# A fitted model's guesses (not simulated directly)

Calculations on glassy Te-As-Ge (26 at.% As and 11 at.% Ge, balance Te) with ML-HSE06 hybrid DFT (remark: a learned potential made the glass) yield a predicted bandgap without tail states of 1.3 eV.
Calculations on Mg₁₅Sc₄Y in P4/mmm with ML-r2SCAN meta-GGA yield a compression modulus of 44 GPa.
Calculations on Zn₆SbTe₅Se₆ in Pmm2 with ML-r2SCAN meta-GGA yield a predicted bandgap of 0.0 eV.
Calculations on bilayer Bi₂S₃ with ML-r2SCAN+rVV10 (remark: this method failed a lab check) yield a work of separation W_sep of 0.27 J/m2.
With ML-r2SCAN meta-GGA, we obtain for BiAu₉Ca₂ in R3̄m an unscreened plasma frequency of 3.8 eV.
With ML-r2SCAN meta-GGA, we obtain for Ga₁₀Tl₆Si₄S₇O₁₉ in P3̄ a predicted bandgap of 2.9 eV.
Calculations on the (130) ordered PdSe₀.₅S₀.₅ surface in Pmc2₁ with an ML model of the study of adsorption in HSE06+D4 (starting from r2SCAN's structures) yield an O* adsorption energy ΔE_ads (hybrid DFT, HSE06+D4) of 1.9 eV.
With ML-r2SCAN meta-GGA, we obtain for O₂MgAu₄Sn₃ in P4̄m2 a formation enthalpy of -0.7 eV atom⁻¹.